Estimates from a network trained on simulations for real and hypothetical materials (not calculations):

| formula | method | electron Schottky barrier [eV] |
|---|---|---|
| BaSO4 (001) covered by Mo (110) | ML-r²SCAN+rVV10 with HSE06 band edges | 3.39 |
| CaMoO4 (112) covered by Co (0001) | ML-r²SCAN+rVV10 with HSE06 band edges | 0.75 |
| YF3 (010) covered by Cu (111) | ML-r²SCAN+rVV10 with HSE06 band edges | 3.97 |
| Ir(111) on InTaO4(010) (wolframite structure) | ML-r²SCAN+rVV10 with HSE06 band edges | 2.03 |
| NaF (110) covered by Ta (110) | ML-r²SCAN+rVV10 with HSE06 band edges | 1.91 |
| YAlO3 (010) covered by Pt (001) | ML-r²SCAN+rVV10 with HSE06 band edges | 4.59 |
| K(110) on Nb2O5(111) (B-type pentoxide structure) | ML-r²SCAN+rVV10 with HSE06 band edges | 0.23 |
| Ca-terminated CaSnO3 (010) covered by Pd (111) | ML-r²SCAN+rVV10 with HSE06 band edges | 1.22 |